Surrogate-model predictions

{"formula": "Ca(001) on PtSi(011) (MnP structure)", "xc": "ML-predicted r2SCAN+rVV10", "remark": "this method has passed no lab check, and failed one on pairs that react", "work of interfacial separation per unit area [J m⁻²]": 2.46}
{"formula": "film of NaI (100) (Fm-3m) on Na2HgO2 (110) (I4/mmm)", "xc": "ML-predicted r2SCAN+rVV10", "interface separation energy [J m⁻²]": 0.33}
{"formula": "film of Ga (100) (Cmce) on BeSiN2 (010) (Pna2_1)", "xc": "ML-predicted r2SCAN+rVV10", "remark": "this method failed a lab check: work of separation", "interface separation energy [J m⁻²]": 1.35}
{"formula": "R-3c Ga2O3(01-12) on Pbcm TlF(100)", "xc": "ML-predicted r2SCAN+rVV10", "interface separation energy [J m⁻²]": 0.52}